Predictions of a model fitted to DFT for known or invented materials (not first-principles results).

ML-r²SCAN+rVV10 with HSE06 band edges run on Tl(0001)–Ga2O3(11−20) (corundum type) interface finished: electron barrier = 0.26 eV
ML-RPBE run on Er3Ni6Ge2(1 1 0) surface [Im-3m, cubic] finished: adsorption energy of C by RPBE = 1.48 eV
ML-r²SCAN run on MnRh3Sn [Immm, orthorhombic] finished: formation energy = -0.39 eV/atom
ML-r²SCAN run on Y9P5IrO7(1 1 1) surface [Fm-3m, cubic] finished: adsorption energy of N by r2SCAN = -0.27 eV
ML-r²SCAN on a learned potential's paths run on ordered Hf0.5Ti0.5O2 [P21, monoclinic], vacancy-mediated O self-diffusion, ion charge: -2, path: the easiest finished: migration barrier = 0.65 eV
ML-r²SCAN run on schafarzikite-type NiSb2O4 finished: shear modulus = 21.9 GPa
ML-r²SCAN run on interface between Ir3Cd and amorphous HfO2 (remark: a learned potential made the glass) finished: unrelaxed work of separation = 1.32 J/m²
ML-HSE run on amorphous As52Al32Sc16 oxynitride with 20% N (remark: a learned potential made the glass) finished: predicted gap with tail states = 3.90 eV
ML-r²SCAN run on BaPdGa [C2/m, monoclinic] finished: formation energy = -0.66 eV/atom
ML-r²SCAN run on PuTiO4 [C2/c, monoclinic] finished: shear modulus = 68 GPa
ML-r²SCAN run on Sc2Cu2Sn [Cmmm, orthorhombic] finished: plasma frequency = 4.44 eV
ML-r²SCAN on a learned potential's paths run on Y3Ir2 [R-3, rhombohedral], Y interstitial migration, path: the easiest finished: migration barrier = 0.67 eV
ML-r²SCAN run on Na2Te2O7 [P-1, triclinic] finished: formation energy = -1.34 eV/atom
ML-r²SCAN run on ScMoB3(1 1 -2) surface [P21/m, monoclinic] finished: surface energy = 2.62 J/m2
ML-r²SCAN+U run on As7O13 [P-1, triclinic], neutral As-site vacancy (V_As), arsenic-rich environment finished: formation energy = 4.20 eV
ML-r²SCAN+rVV10 with HSE06 band edges run on cubic Rb2O(110) on top of cubic Ge(110) finished: valence offset (film less substrate) = -1.72 eV
ML-r²SCAN run on Rb3Ti2ON3 [Pnma, orthorhombic] finished: predicted band gap = 2.29 eV
ML-r²SCAN with HSE06 band edges run on Hg2GeSe3 [Cc, monoclinic], interstitial Hg (Hg_i) (remark: further charges may be stable) finished: transition level above valence band (+1/0) = 0.77 eV
ML-r²SCAN+rVV10 run on amorphous Mg59Al25Si16 oxide (remark: a learned potential made the glass) finished: formation energy = -3.03 eV/atom
ML-r²SCAN run on amorphous aluminum tungsten calcium oxide (W/(Al+W+Ca) = 0.18, Ca/(Al+W+Ca) = 0.12) (remark: a learned potential made the glass) finished: static dielectric constant = 9.4
ML-r²SCAN+rVV10 run on cubic ZnS(100) deposited on hexagonal ZnS(10-10) [4H polytype] (remark: this method failed a lab check) finished: work of separation = 0.89 J/m²
ML-DD-RSH-CAM run on LiB13C2 [Imma, orthorhombic], P incorporated on the C sublattice (P_C) (remark: further charges may be stable) finished: transition level above valence band (0/-1) = 1.75 eV
an ML model of the study of adsorption in HSE06 (starting from r²SCAN's structures) run on WNiSc(0 0 1) surface [Pnma, orthorhombic] finished: adsorption energy of H by HSE06 = -1.03 eV
ML-r²SCAN run on Sr2Bi2ZnTi3O12 [Pc] finished: electronic permittivity = 5.40